Surrogate-model predictions

According to estimated r2SCAN+rVV10, hexagonal Zr (10-11) grown on orthorhombic Sr2Sn (001) (remark: this method failed a lab check: work of separation) has a work of separation of 1.59 J/m².

At the estimated r2SCAN+rVV10 level, cubic MgAg (100) grown on tetragonal CuAl2 (110) shows a work of separation of 2.09 J/m².

According to estimated r2SCAN+rVV10, Fm-3m ZrN(100) on P63/mmc Os(0001) has a work of separation of 3.15 J/m².

According to estimated r2SCAN+rVV10, orthorhombic Ti6Ge5 (011) grown on tetragonal InGaP2 (112) [zincblende (110)] (remark: this method failed a lab check: work of separation) has a work of separation of 2.22 J/m².